A fitted model's guesses for possibly hypothetical materials.

We ran ML-HSE on a vanadium-for-Ga substitution in cubic Ga8As7P (space group F-43m) (remark: further charges may be stable) and found that its transition level above valence band (+1/0) is 0.01 eV.
When an As-for-S substitution in monoclinic Ba2P2S6 (space group P21/c) is calculated with ML-r²SCAN+rVV10 with HSE06 band edges (remark: further charges may be stable), the transition level above valence band (+1/0) is 1.23 eV.
We ran ML-HSE on a N interstitial in tetragonal Li4Ca7Mo2N10 (space group I41/amd) (remark: further charges may be stable) and found that its transition level above valence band (+1/0) is 0.89 eV.
We ran ML-DD-RSH-CAM on a missing O atom in tetragonal AgMgSbO4 (space group I-4) (remark: further charges may be stable) and found that its transition level above valence band (+1/0) is 1.71 eV.
We ran ML-r²SCAN with HSE06 band edges on a Sc-on-Zn antisite defect in ZnSc2O4 spinel (remark: further charges may be stable) and found that its transition level above valence band (+1/0) is 4.86 eV.
We ran ML-r²SCAN+rVV10 with HSE06 band edges on a Te-on-Al antisite defect in tetragonal ZnAl2Te4 (space group I-4) (remark: further charges may be stable) and found that its transition level above valence band (+1/0) is 0.83 eV.
We ran ML-HSE on a missing Si atom in triclinic CaY2Si3O10 (space group P-1) (remark: further charges may be stable) and found that its transition level above valence band (+1/0) is 1.83 eV.
We ran ML-HSE on a Ho-for-Zn substitution in tetragonal CdZnTe2 (space group P-4m2) (remark: further charges may be stable; 4f levels left out) and found that its transition level above valence band (+1/0) is 1.80 eV.
We ran ML-r²SCAN with HSE06 band edges on a Si-for-Ga substitution in rhombohedral ZnInGaO4 (space group R3m) (remark: further charges may be stable) and found that its transition level above valence band (+1/0) is 2.98 eV.
We ran ML-HSE on a Mn-on-W antisite defect in trigonal BaMnWO6 (space group P312) (remark: further charges may be stable) and found that its transition level above valence band (+1/0) is 0.51 eV.
When a H interstitial defect in orthorhombic LaV2O6(IO3) (space group Pbcm) is calculated with ML-r²SCAN with HSE06 band edges (remark: further charges may be stable), the transition level above valence band (+1/0) is 2.57 eV.
When an Al-for-Mg substitution in orthorhombic Cs2Mg3GeAs4 (space group C222) is calculated with ML-r²SCAN+rVV10 with HSE06 band edges (remark: further charges may be stable), the transition level above valence band (+1/0) is 1.23 eV.
We ran ML-HSE on a Cl-for-S substitution in orthorhombic BaZrS3 (space group Pnma) (remark: further charges may be stable) and found that its transition level above valence band (+1/0) is 1.79 eV.
We ran ML-HSE on a Br-for-S substitution in monoclinic Na2LaCoCS4 (space group C2/c) (remark: further charges may be stable) and found that its transition level above valence band (+1/0) is 1.44 eV.
When a Ga-for-Ge substitution in monoclinic Ag2CdGeSeS3 (space group Pc) is calculated with ML-HSE (remark: further charges may be stable), the transition level above valence band (+1/0) is 0.01 eV.
We ran ML-r²SCAN with HSE06 band edges on a N-for-O substitution in orthorhombic CsUTaO6 (space group Imma) (remark: further charges may be stable) and found that its transition level above valence band (+1/0) is 1.11 eV.